Machine-learning estimates, not calculations

surrogate HSE06 gives Cl on O's site next to Re on Al's site in α-Al2O3 in R-3c (remark: shallow levels aren't counted) a (3+/2+) triple donor level above the valence band of 2.43 eV.

surrogate HSE06 gives Zn on Si's site next to a vacancy of Si in ZrSiO4 in I41/amd an E_b for (Zn_Si-V_Si)× from Zn_Si× + V_Si× (> 0 is attractive) of 1.34 eV.

ML-estimated r²SCAN predicts that vacancy-assisted diffusion of substitutional Lu on Al sites in wurtzite aluminum nitride (q=-3) has a migration barrier of 2.81 eV.

ML-HSE06 gives a complex of a substitutional Al impurity at the Ti site and a substitutional Be impurity at the Ti site in rutile titanium dioxide an E_b for (Al_Ti-Be_Ti)′ from Al_Ti′ + Be_Ti× (> 0 is attractive) of 0.43 eV.

surrogate HSE06 gives a complex of an interstitial Fe atom and an interstitial N atom in quartz (silica) in P3221 (remark: shallow levels aren't counted) a (2+/+) double donor level above the valence band of 0.48 eV.

surrogate HSE06 predicts that a complex of a substitutional Si impurity at the Ga site and the Ga vacancy in wurtzite gallium nitride (remark: shallow levels aren't counted) has a (-/2-) double acceptor level above the valence band of 1.88 eV.

estimated HSE06 gives interstitial C next to interstitial Ni in bixbyite In2O3 in Ia-3 an E_b for n-type limit, E_F = E_c (> 0 is attractive) of 0.93 eV.

ML-predicted HSE06 predicts that a complex of a substitutional Ta impurity at the Hf site and a substitutional Zn impurity at the Hf site in hafnon (hafnium silicate) has an E_b for neutral defects (> 0 is attractive) of 4.4 eV.

ML-predicted HSE06 predicts that migration of the Ta interstitial in tetragonal zirconia (q=+2) has a migration barrier of 2 eV.

estimated HSE06 predicts that a complex of As on the Ga site and a substitutional Mo impurity at the Ga site in cubic gallium arsenide has an E_b for (As_Ga-Mo_Ga)′ from As_Ga× + Mo_Ga′ (> 0 is attractive) of 0.34 eV.

ML-predicted HSE06 gives a complex of a substitutional P impurity at the C site and an interstitial Mn atom in 4H-silicon carbide (remark: shallow levels aren't counted) a (2+/+) double donor level above the valence band of 1.62 eV.

surrogate r²SCAN predicts that migration of the Pd interstitial in cuprite cuprous oxide (q=+2) has a migration barrier of 0.87 eV.

estimated r²SCAN predicts that migration of the I interstitial in bixbyite yttrium oxide (q=+1) has a migration barrier of 1.26 eV.

ML-predicted r²SCAN gives migration of the vanadium interstitial in bulk 2H-molybdenum disulfide (q=+2) a migration barrier of 1.41 eV.

ML-predicted HSE06 gives a complex of the O vacancy and an interstitial Cu atom in monoclinic hafnium oxide (remark: shallow levels aren't counted) a (+/0) donor level above the valence band of 4.88 eV.

ML-predicted HSE06 predicts that N on Ge's site next to Te on Ge's site in diamond-cubic Ge in Fd-3m has an E_b for neutral defects (> 0 is attractive) of 2.14 eV.